Approximate values from a learned model for known or invented materials.

Within ML-r²SCAN+rVV10 with HSE06 band edges, orthorhombic dicalcium silicate (100)/trigonal germanium dioxide (10-11) is found to have a valence band step from GeO2 to Ca2SiO4 of 1.50 eV.

Within ML-r²SCAN+rVV10 with HSE06 band edges, orthorhombic rhodium(III) oxide (100)/orthorhombic palladium diselenide (001) is found to have a valence band step from PdSe2 to Rh2O3 of -0.62 eV.

rhombohedral RbHoSe2(0001)/cubic zinc telluride (100), fit 2 was studied in ML-r²SCAN+rVV10 with HSE06 band edges (remark: 4f levels left out), where its valence band step from ZnTe to RbHoSe2 equals 1.67 eV.

Within ML-r²SCAN+rVV10 with HSE06 band edges, trigonal BaMg2Sb2(0001)/orthorhombic Ag2GeS3(100) is found to have a valence band step from Ag2GeS3 to BaMg2Sb2 of 1.11 eV.

Within ML-r²SCAN+rVV10 with HSE06 band edges, orthorhombic scandium aluminate (001)/t-HfO2(100) is found to have a valence band step from HfO2 to ScAlO3 of -0.07 eV.

orthorhombic Rb2Se3(110)/orthorhombic antiperovskite Ba3GeO(010) was studied in ML-r²SCAN+rVV10 with HSE06 band edges, where its valence band step from Ba3GeO to Rb2Se3 equals -1.34 eV.

Within ML-r²SCAN+rVV10 with HSE06 band edges, Pm-3m LaAlO3(110) on P63/mmc Na3P(0001) is found to have a valence band step from Na3P to LaAlO3 of -3.52 eV.

I4/mmm Nd2O2Te(103) on Fddd BaAu2P4(011) was studied in ML-r²SCAN+rVV10 with HSE06 band edges (remark: 4f levels left out), where its valence band step from BaAu2P4 to Nd2O2Te equals -0.50 eV.

Within ML-r²SCAN+rVV10 with HSE06 band edges, cubic aluminum phosphide (100)/tetragonal tribarium silicate (110) is found to have a valence band step from Ba3SiO5 to AlP of 1.47 eV.

Within ML-r²SCAN+rVV10 with HSE06 band edges, bixbyite gadolinium oxide (110)/cubic titanium nickel tin (110), fit 2 (remark: 4f levels left out) is found to have a valence band step from TiNiSn to Gd2O3 of -3.43 eV.

Within ML-r²SCAN+rVV10 with HSE06 band edges, orthorhombic lithium triborate (100)/spinel magnesium scandium sulfide (110) is found to have a valence band step from MgSc2S4 to LiB3O5 of -3.05 eV.

trigonal magnesium iodide (0001)/trigonal calcium iodide (0001) was studied in ML-r²SCAN+rVV10 with HSE06 band edges, where its valence band step from CaI2 to MgI2 equals 0.11 eV.

tetragonal AlInP2(001) [zincblende (100)]/monoclinic Bi2In4S9(101), fit 2 was studied in ML-r²SCAN+rVV10 with HSE06 band edges, where its valence band step from Bi2In4S9 to AlInP2 equals 0.96 eV.

Within ML-r²SCAN+rVV10 with HSE06 band edges, orthorhombic Ag5SbS4(010)/tetragonal lanthanum copper oxysulfide (001) is found to have a valence band step from LaCuOS to Ag5SbS4 of -0.60 eV.

Within ML-r²SCAN+rVV10 with HSE06 band edges, P212121 Ag2SiO3(001) on P3221 SiO2(10-10) is found to have a valence band step from SiO2 to Ag2SiO3 of 2.60 eV.

Within ML-r²SCAN+rVV10 with HSE06 band edges, F-43m BeTe(100) on P63/mmc LiO(11-20) is found to have a valence band step from LiO to BeTe of 2.81 eV.

Fm-3m RbBr(100) on P63/mmc BN(0001) was studied in ML-r²SCAN+rVV10 with HSE06 band edges, where its valence band step from BN to RbBr equals 0.33 eV.

Within ML-r²SCAN+rVV10 with HSE06 band edges, monoclinic scandium disilicate (010)/anosovite-type tantalum(V) nitride (001) is found to have a valence band step from Ta3N5 to Sc2Si2O7 of -2.40 eV.

Within ML-r²SCAN+rVV10 with HSE06 band edges, antiferroelectric lead zirconate (001)/monoclinic Ba2Bi2O5(100) is found to have a valence band step from Ba2Bi2O5 to PbZrO3 of -0.24 eV.

Within ML-r²SCAN+rVV10 with HSE06 band edges, rhombohedral Ca2AsI(10-11)/antifluorite potassium sulfide (111) is found to have a valence band step from K2S to Ca2AsI of 0.97 eV.

Within ML-r²SCAN+rVV10 with HSE06 band edges, Pm-3m CsBr(110) on Fd-3m Ge(111) is found to have a valence band step from Ge to CsBr of -3.19 eV.

Within ML-r²SCAN+rVV10 with HSE06 band edges, cubic gallium antimonide (110)/cubic barium stannate (110), fit 2 is found to have a valence band step from BaSnO3 to GaSb of 3.14 eV.

I-42d CuAlSe2(103) on F-43m InP(110) was studied in ML-r²SCAN+rVV10 with HSE06 band edges, where its valence band step from InP to CuAlSe2 equals -0.04 eV.

Within ML-r²SCAN+rVV10 with HSE06 band edges, tetragonal barium titanate (100)/tetragonal copper indium diselenide (101) is found to have a valence band step from CuInSe2 to BaTiO3 of -2.04 eV.

tetragonal magnesium fluoride (100)/cubic cadmium telluride (110) was studied in ML-r²SCAN+rVV10 with HSE06 band edges, where its valence band step from CdTe to MgF2 equals -5.74 eV.

Within ML-r²SCAN+rVV10 with HSE06 band edges, F-43m AlP(100) on Cmce Bi2TeO6(010) is found to have a valence band step from Bi2TeO6 to AlP of 1.45 eV.

trigonal beryllium fluoride (10-10)/hexagonal indium nitride (11-20) was studied in ML-r²SCAN+rVV10 with HSE06 band edges, where its valence band step from InN to BeF2 equals -4.87 eV.

polar orthorhombic zirconia(210)/gallium monoiodide (110) (F-43m) was studied in ML-r²SCAN+rVV10 with HSE06 band edges, where its valence band step from GaI to ZrO2 equals -3.26 eV.

I41/amd Mg2NF(101) on Fm-3m GeTe(100) was studied in ML-r²SCAN+rVV10 with HSE06 band edges, where its valence band step from GeTe to Mg2NF equals -1.79 eV.

R-3m GeSb2Te4(0001) on Cmcm InBr(010), fit 2 was studied in ML-r²SCAN+rVV10 with HSE06 band edges, where its valence band step from InBr to GeSb2Te4 equals -0.01 eV.

Within ML-r²SCAN+rVV10 with HSE06 band edges, Fm-3m SrTe(100) on P-4m2 Si3Ge(112) [diamond structure (110)] is found to have a valence band step from Si3Ge to SrTe of -0.94 eV.

orthorhombic indium monosulfide (100)/monoclinic arsenic telluride (100) was studied in ML-r²SCAN+rVV10 with HSE06 band edges, where its valence band step from As2Te3 to InS equals -1.79 eV.